Surrogate-model predictions

According to ML-r²SCAN+rVV10, InS(101) on K₃Bi(101̄0) has an ideal work of separation of 0.8 J m⁻².

At the ML-r²SCAN+rVV10 level, IrSi(010) on SbI₃(0001) (remark: this method failed a lab check: work of separation) shows an ideal work of separation of 0.59 J m⁻².

At the ML-r²SCAN+rVV10 level, Fd-3m YPt2(100) on Fm-3m CaO(100) (remark: this method failed a lab check: work of separation) shows an ideal work of separation of 1.21 J m⁻².

At the ML-r²SCAN+rVV10 level, BiNbO₄(110) on ZnO(101̄0) shows an ideal work of separation of 0.92 J m⁻².

According to ML-r²SCAN+rVV10, Fd-3m ScNi2(100) on P63/m Nb3Se4(10-10) has an ideal work of separation of 2.24 J m⁻².

According to ML-r²SCAN+rVV10, I4/mcm Ta2Si(101) on C2/c BiVO4(11-1) (remark: this method failed a lab check: work of separation) has an ideal work of separation of 2.06 J m⁻².

According to ML-r²SCAN+rVV10, NdHg(100) on YSi(111) has an ideal work of separation of 1.9 J m⁻².

At the ML-r²SCAN+rVV10 level, Ag₃Sn(001) on Hf(101̄0) shows an ideal work of separation of 2.76 J m⁻².

According to ML-r²SCAN+rVV10, SiTe₂(0001) on CuAlS₂(101) (remark: this method failed a lab check: work of separation) has an ideal work of separation of 0.21 J m⁻².

According to ML-r²SCAN+rVV10, a film of Ir(001) on Li₂O(110) (remark: this method failed a lab check: a work of adhesion's change between two substrates) has an ideal work of separation of 1.72 J m⁻².

At the ML-r²SCAN+rVV10 level, Pm-3m CoGa(110) on Pm-3m LuMg(100) shows an ideal work of separation of 3.2 J m⁻².

According to ML-r²SCAN+rVV10, Pd₅B₂(100) on CeO₂(110) (remark: this method failed a lab check: work of separation) has an ideal work of separation of 1.42 J m⁻².

At the ML-r²SCAN+rVV10 level, TiSi₂(010) (Cmcm) on Cu₃TaS₄(100) (remark: this method failed a lab check: work of separation) shows an ideal work of separation of 1.51 J m⁻².

At the ML-r²SCAN+rVV10 level, PdHg(110) on Cu(100) shows an ideal work of separation of 2.52 J m⁻².

According to ML-r²SCAN+rVV10, a film of In(101) on SnO₂(100) (remark: this method failed a lab check: a work of adhesion's change between two substrates) has an ideal work of separation of 1.01 J m⁻².

According to ML-r²SCAN+rVV10, AlB₂(101̄2) on fcc Co(110) has an ideal work of separation of 4 J m⁻².